Note: every value here is a machine-learned estimate of the named method's result; none was calculated or measured. Some random noise has been added.

Checked the ML-estimated HSE06 binding energy (positive if they attract) (between neutral defects) for lithium in an interstitial position adjacent to a boron-for-gallium substitution (Li_i–B_Ga) in monoclinic IGZO (No. 10, chemically ordered alloy) and got 1.87 eV.
If you need the pair binding energy for neutral defects (> 0 is attractive) for the Nb–Hf complex (Nb<sub>Zr</sub>–Hf<sub>Si</sub>) in zircon-type ZrSiO<sub>4</sub>, ML-estimated HSE06 gives about 0.67 eV.
The ML-estimated HSE06 result for the binding energy (positive if they attract) (between neutral defects) of the complex formed by a N-on-As substitution and a Sb-on-As substitution (N$_\text{As}$–Sb$_\text{As}$) in zinc blende boron monoarsenide is 1.11 eV.
ML-estimated HSE06 binding energy (positive if they attract) (between neutral defects) for interstitial Au next to interstitial Ti in zinc-blende AlAs (F-43m): 1.69 eV.
The binding energy (positive if they attract) (between neutral defects) that ML-estimated HSE06 assigns to a Co atom occupying a La lattice site adjacent to interstitial F in hexagonal La2O3 (P-3m1) is about 0.5 eV.
Here the binding energy (positive if they attract) (between neutral defects) for Cl on O's site next to Nb on Al's site in rhombohedral LaAlO3 (R-3c) is given by ML-estimated HSE06 as -0.6 eV.
Q: What is the ML-estimated HSE06 pair binding energy (neutral defects, positive means attraction) for a nearest-neighbor Scᵢ–C_O pair in C-type yttrium sesquioxide? A: 5.8 eV.
We report the ML-estimated HSE06 association energy (neutral pair from neutral constituents, energy cost of separating the pair) for vanadium at an interstitial site next to C at an interstitial site in tungstenite (WS₂) (#194) as 1.91 eV.
This section concerns the Mo_i–Al_i center in gallium mononitride, whose binding energy (positive if they attract) (between neutral defects) in ML-estimated HSE06 is 0.9 eV.
The entry for Ni on Ga's site next to Zr on Ga's site in zinc-blende GaP (F-43m) records the ML-estimated HSE06 E_b for neutral defects (positive = bound) as about 1.19 eV.
Density functional theory with ML-estimated HSE06 puts the binding energy E<sub>b</sub> for neutral pair from neutral constituents (> 0 is attractive) for an Ag interstitial adjacent to a Ti interstitial (Ag<sub>i</sub>–Ti<sub>i</sub>) in ordered Hf<sub>0.5</sub>Zr<sub>0.5</sub>O<sub>2</sub> (Pc, an ordered alloy) at about 0.3 eV.
